Estimates for ideal, clean interfaces

{"compound": "AlB2-type YSi2(10-10)/Ta3AlC2(0001)", "method": "ML-estimated r2SCAN+rVV10", "work of separation [J/m²]": 3.81}
{"compound": "Pd(110)/K2PtCl6(100)", "method": "ML-estimated r2SCAN+rVV10", "remark": "this method failed a lab check: work of separation", "work of separation [J/m²]": 0.55}
{"compound": "Na(110)/Ta5B6(010)", "method": "ML-estimated r2SCAN+rVV10", "work of separation [J/m²]": 1.77}
{"compound": "fcc Co(111)/Pb(111)", "method": "ML-estimated r2SCAN+rVV10", "work of separation [J/m²]": 2.39}
{"compound": "Ti5Se4(110)/HfIr3(100)", "method": "ML-estimated r2SCAN+rVV10", "work of separation [J/m²]": 2.73}
{"compound": "P21/c Ag2SiS3(001) on Ibam Ba2ZnAs2(010)", "method": "ML-estimated r2SCAN+rVV10", "work of separation [J/m²]": 0.9}
{"compound": "CoSn2(110)/Sr(10-10)", "method": "ML-estimated r2SCAN+rVV10", "work of separation [J/m²]": 1.8}
{"compound": "ScAlN2(110) [wurtzite (10-10)]/BaAgSb(10-10)", "method": "ML-estimated r2SCAN+rVV10", "work of separation [J/m²]": 0.98}
{"compound": "P63/mcm Zr5Si3(0001) on P4/mmm FePt(001)", "method": "ML-estimated r2SCAN+rVV10", "work of separation [J/m²]": 4.41}
{"compound": "cubic TaN(100)/Be(0001)", "method": "ML-estimated r2SCAN+rVV10", "work of separation [J/m²]": 2.62}
{"compound": "Fd-3m HfW2(111) on Pm-3m LaCd(100)", "method": "ML-estimated r2SCAN+rVV10", "work of separation [J/m²]": 3.08}
{"compound": "Li(110)/MoP2(010)", "method": "ML-estimated r2SCAN+rVV10", "work of separation [J/m²]": 2.1}
{"compound": "Sn(100)/Rb2ZnCl4(001)", "method": "ML-estimated r2SCAN+rVV10", "remark": "this method failed a lab check: work of separation", "work of separation [J/m²]": 0.23}
{"compound": "V2AlC(0001)/BaMg2P2(0001)", "method": "ML-estimated r2SCAN+rVV10", "remark": "this method failed a lab check: work of separation", "work of separation [J/m²]": 2.43}
{"compound": "SrTl(110)/BAs(110)", "method": "ML-estimated r2SCAN+rVV10", "remark": "this method failed a lab check: work of separation", "work of separation [J/m²]": 1.37}
{"compound": "Ag(001) on YOF(0001) (rhombohedral oxyfluoride structure)", "method": "ML-estimated r2SCAN+rVV10", "remark": "this method failed a lab check: a work of adhesion's change between two substrates", "work of separation [J/m²]": 0.46}
{"compound": "Ni(111)/Nb2O5(100)", "method": "ML-estimated r2SCAN+rVV10", "remark": "this method failed a lab check: work of separation", "work of separation [J/m²]": 1.31}
{"compound": "MgGeP2(001)/SrS2(112)", "method": "ML-estimated r2SCAN+rVV10", "work of separation [J/m²]": 0.93}
{"compound": "Ni3Ge(100)/NiMnSb(111)", "method": "ML-estimated r2SCAN+rVV10", "work of separation [J/m²]": 4.25}
{"compound": "Pna21 MgGeN2(010) on Cmce Bi2TeO6(010)", "method": "ML-estimated r2SCAN+rVV10", "work of separation [J/m²]": 2.67}
{"compound": "Li2AgSb(100)/MgO(100)", "method": "ML-estimated r2SCAN+rVV10", "work of separation [J/m²]": 0.7}
{"compound": "Cu(001)–rock salt-structured KBr(001) interface", "method": "ML-estimated r2SCAN+rVV10", "remark": "this method failed a lab check: a work of adhesion's change between two substrates", "work of separation [J/m²]": 0.44}
{"compound": "ScAs(100)/MoO3(100)", "method": "ML-estimated r2SCAN+rVV10", "remark": "this method failed a lab check: work of separation", "work of separation [J/m²]": 1.33}
{"compound": "Pt(111)/Ti2AlC(0001)", "method": "ML-estimated r2SCAN+rVV10", "work of separation [J/m²]": 6.14}